Machine-learning estimates, not calculations

With ML-predicted r2SCAN+rVV10, we obtain for Pnma Cr3C2(101) on P42/mnm IrO2(100) a W_sep of 3.82 J/m2.
With ML-predicted r2SCAN+rVV10, we obtain for a film of ditantalum silicide (211) on FeNi(101) a W_sep of 4.23 J/m2.
Calculations on a film of Y₂BiO₂(103) on MgAu(110) with ML-predicted r2SCAN+rVV10 yield a W_sep of 1.18 J/m2.
With ML-predicted r2SCAN+rVV10, we obtain for a film of tin telluride (100) on lithium chloride (100) a W_sep of 0.24 J/m2.
Calculations on a film of V₈N(100) on Ti₃AlN(100) with ML-predicted r2SCAN+rVV10 yield a W_sep of 4.15 J/m2.
Calculations on a film of iron rhodium (100) on LaAsTe(101) with ML-predicted r2SCAN+rVV10 (remark: this method failed a lab check: work of separation) yield a W_sep of 2 J/m2.
With ML-predicted r2SCAN+rVV10, we obtain for vanadium(110) on B-terminated CuAl2-type ditungsten boride (001) (remark: this method has passed no lab check, and failed one on pairs that react) a W_sep of 5.73 J/m2.
With ML-predicted r2SCAN+rVV10, we obtain for a film of LiPb(101̄1) on K₃OI(100) (remark: this method failed a lab check: work of separation) a W_sep of 0.96 J/m2.
With ML-predicted r2SCAN+rVV10, we obtain for titanium(0001) on B-type pentoxide-type tantalum pentoxide (111) (remark: this method failed a lab check: a work of adhesion's change between two substrates) a W_sep of 3.2 J/m2.
With ML-predicted r2SCAN+rVV10, we obtain for a film of Pt₃Ge(211) on indium nitride (112̄0) (remark: this method failed a lab check: work of separation) a W_sep of 2.3 J/m2.
Calculations on a film of indium monotelluride (110) on Mo₃B₂(201) with ML-predicted r2SCAN+rVV10 yield a W_sep of 2.08 J/m2.
Calculations on iron(110) on ζ-Fe2N-type ditungsten carbide (111) with ML-predicted r2SCAN+rVV10 (remark: this method has passed no lab check, and failed one on pairs that react) yield a W_sep of 4.2 J/m2.
With ML-predicted r2SCAN+rVV10, we obtain for a film of TaRu(110) on K₃OI(100) (remark: this method failed a lab check: work of separation) a W_sep of 2.09 J/m2.
Calculations on a film of ruthenium aluminide (111) on ScRh₃(111) with ML-predicted r2SCAN+rVV10 yield a W_sep of 4.11 J/m2.
With ML-predicted r2SCAN+rVV10, we obtain for a film of SmRh(110) on CoPt(001) a W_sep of 3.75 J/m2.
With ML-predicted r2SCAN+rVV10, we obtain for a film of SrPd₅(112̄1) on LuMg(111) a W_sep of 3.88 J/m2.
With ML-predicted r2SCAN+rVV10, we obtain for I4/mmm TiGa3(001) on Pnma Sr2Ge(001) (remark: this method failed a lab check: work of separation) a W_sep of 1.36 J/m2.
With ML-predicted r2SCAN+rVV10, we obtain for a film of ruthenium diboride (001) on PrCd(111) a W_sep of 3.58 J/m2.
With ML-predicted r2SCAN+rVV10, we obtain for a film of Ti₅Al₂C₃(0001) on BaNbO₃(100) a W_sep of 2.69 J/m2.
Calculations on a film of Ta₂Se(001) on molybdenum(100) with ML-predicted r2SCAN+rVV10 yield a W_sep of 1.95 J/m2.
Calculations on Pm-3m ScPd3(111) on Pm-3m HoRh(111) with ML-predicted r2SCAN+rVV10 yield a W_sep of 3.2 J/m2.
With ML-predicted r2SCAN+rVV10, we obtain for I4/mmm HfH2(101) on P63mc CuI(10-10) (remark: this method failed a lab check: work of separation) a W_sep of 0.9 J/m2.
Calculations on vanadium(110) on rhombohedral trifluoride-type aluminum fluoride (011̄2) with ML-predicted r2SCAN+rVV10 (remark: this method failed a lab check: a work of adhesion's change between two substrates) yield a W_sep of 1 J/m2.
Calculations on a film of molybdenum monoboride (001) on CaPtO₃(011) with ML-predicted r2SCAN+rVV10 (remark: this method failed a lab check: work of separation) yield a W_sep of 2.96 J/m2.
Calculations on a film of HfPdSn(100) on molybdenum diselenide (0001) with ML-predicted r2SCAN+rVV10 yield a W_sep of 0.74 J/m2.
Calculations on a film of indium phosphate (011) on strontium tungstate (001) with ML-predicted r2SCAN+rVV10 yield a W_sep of 1.22 J/m2.
With ML-predicted r2SCAN+rVV10, we obtain for a film of hexagonal cobalt(0001) on Bi₄Te₃(101̄1) (remark: this method failed a lab check: work of separation) a W_sep of 1.82 J/m2.
With ML-predicted r2SCAN+rVV10, we obtain for gold(001) on Ta-terminated ε-Fe2N-type ditantalum nitride (0001) (remark: this method has passed no lab check, and failed one on pairs that react) a W_sep of 4.51 J/m2.
Calculations on a film of Co₂MnGa(110) on neodymium oxytelluride (103) with ML-predicted r2SCAN+rVV10 (remark: this method failed a lab check: work of separation) yield a W_sep of 1.48 J/m2.
Calculations on a film of tin(100) on niobium ditelluride (201̄) with ML-predicted r2SCAN+rVV10 yield a W_sep of 0.52 J/m2.
Calculations on a film of SmRh(110) on lead fluoride (111) with ML-predicted r2SCAN+rVV10 (remark: this method failed a lab check: work of separation) yield a W_sep of 1.67 J/m2.
Calculations on Cmcm FeAl6(111) on I4/mmm Pt2Si(101) with ML-predicted r2SCAN+rVV10 yield a W_sep of 2.86 J/m2.